{"compound": "film of orthorhombic FeAs₂(010) on orthorhombic Sr₂GeSe₄(010), fit 2", "method": "ML-r2SCAN+rVV10", "remark": "this method failed a lab check", "work of separation [J/m^2]": 0.5}
{"compound": "K₂SmGaAu₂", "space_group": "C2/m", "method": "ML-DFT (r2SCAN)", "plasma energy [eV]": 2.3}
{"compound": "Cu2ZnSiS4", "space_group": "Pc", "system": "Li on Zn's site", "method": "ML-hybrid DFT (HSE06)", "remark": "further charges may be stable", "transition level ε(0/-) measured from the VBM [eV]": 0.1}
{"compound": "NaAl₅Te₅S₃", "space_group": "P4̄3m", "system": "H at an interstitial site", "method": "an ML model of the study of a defect (r2SCAN, against HSE06's band edges)", "remark": "further charges may be stable", "ΔEf of the defect at midgap under optimal growth conditions for its formation [eV]": 1.4}
{"compound": "MnVCu₃Pd₅", "space_group": "Pm3̄m", "system": "manganese–vanadium anti-site defect pair, charge: 0", "method": "ML-DFT (r2SCAN)", "total energy change on exchanging the positions of two nearby atoms [eV]": 0.0}
{"compound": "CrPtCo₆", "space_group": "P4mm", "method": "ML-DFT (r2SCAN)", "bulk modulus [GPa]": 188}
{"compound": "Cd₂CrMo₃Se₈", "space_group": "R3̄m", "method": "ML-DFT (r2SCAN)", "modulus of elasticity in shear [GPa]": 27}
{"compound": "single-layer PtSe₂/Ru(0001)", "method": "ML-r2SCAN+rVV10", "energy per unit area to separate the interface into unrelaxed slabs [J/m^2]": 1.9}
{"compound": "a-Pb₀.₆Cu₀.₃₁B₀.₀₉", "method": "ML-DFT (r2SCAN)", "remark": "a learned potential made the glass", "formation energy per atom [eV atom⁻¹]": 0.2}
{"compound": "AcAlFeCoO8", "space_group": "R3", "method": "ML-DFT (r2SCAN)", "bulk modulus [GPa]": 162}
{"compound": "Rb₃PaHgBr₅Cl₃", "space_group": "C2/c", "method": "ML-r2SCAN+rVV10", "estimated energy gap [eV]": 1.3}
{"compound": "FeCo2Te3Pd6Se2", "space_group": "P4/mmm", "method": "ML-DFT (r2SCAN)", "plasma energy [eV]": 2.7}
{"compound": "Ho2Zn(SO4)2(SeO3)2", "space_group": "P-1", "method": "ML-DFT (r2SCAN)", "remark": "without LO-TO splitting", "highest phonon wavenumber at q = 0 (without LO–TO splitting) [1/cm]": 1194}
{"compound": "Mn₃CdS₆", "space_group": "Cmm2", "method": "ML-DFT (r2SCAN)", "modulus of elasticity in shear [GPa]": 21}
{"compound": "Al₇Ga₇Fe₈Pd₆", "space_group": "Pm", "method": "ML-DFT (r2SCAN)", "modulus of elasticity in shear [GPa]": 54}
{"compound": "TiN(001)/Al-terminated 211 MAX-structured V₂AlC(0001)", "method": "ML-r2SCAN+rVV10", "remark": "this method failed a lab check", "work of separation [J/m^2]": 1.6}
{"compound": "non-crystalline Te₀.₅₁As₀.₃₂Sb₀.₁₁W₀.₀₆", "method": "ML-DFT (r2SCAN)", "remark": "a learned potential made the glass", "dielectric constant κ (static)": 28}
{"compound": "YHo₃SiPtS₇", "space_group": "P2₁/m", "method": "ML-DFT (r2SCAN)", "average electron effective mass [m_e]": 0.6}
{"compound": "Cu₃Au(111)/C(111) (diamond type)", "method": "ML-r2SCAN+rVV10", "remark": "this method failed a lab check", "work of separation [J/m^2]": 1.2}
{"compound": "orthorhombic InGaN₂(100) [wurtzite (11-20)]/monoclinic Y₂GeO₅(110) stack", "method": "ML-r2SCAN+rVV10 with HSE06 band edges", "valence band lineup (film measured from the substrate) [eV]": 2.0}
{"compound": "P63/mmc Ti(0001) on F-43m LiZnN(100)", "method": "ML-r2SCAN+rVV10", "remark": "this method failed a lab check", "work of separation [J/m^2]": 4.3}
{"compound": "BeCdSn₂As₄", "space_group": "I4̄", "system": "300 K", "method": "ML-r2SCAN+rVV10", "monoisotopic lattice thermal conductivity [W/(m K)]": 12}
{"compound": "R-3 MgTiO3(10-14) on Pm-3m BaZrO3(100)", "method": "ML-r2SCAN+rVV10 with HSE06 band edges", "valence band lineup (film measured from the substrate) [eV]": -1.0}
{"compound": "sulvanite-type copper vanadium selenide", "system": "Hg replacing Cu", "method": "ML-r2SCAN with HSE06 band edges", "remark": "further charges may be stable", "transition level ε(0/-) measured from the VBM [eV]": 1.0}